# Learned estimates of DFT results

Within ML-r²SCAN+rVV10 with HSE06 band edges, substitutional N (NS) in S (space group P3121) (under the most favorable growth conditions for the defect) (remark: further charges may be stable) is found to have a formation energy for EF in the middle of the band gap of 2.73 eV.
A C interstitial (C_i) in BeS (space group F-43m) was studied in an ML model of the study of a defect (r²SCAN, against HSE06's band edges) (remark: further charges may be stable), where its ΔHf of the defect at EF = E_VBM + Eg/2 in its most favorable growth limit equals 5.77 eV.
A missing Se atom (VSe) in ordered AgInSe1.5S0.5 (space group C2) (under the most favorable growth conditions for the defect) was studied in ML-r²SCAN with HSE06 band edges (remark: further charges may be stable), where its formation energy for EF in the middle of the band gap equals 1.60 eV.
Within ML-r²SCAN with HSE06 band edges, Al on Zn's site in ZnIn2O4 (space group Fd-3m) (in the growth that favours it most) (remark: further charges may be stable) is found to have a formation energy for EF in the middle of the band gap of -0.95 eV.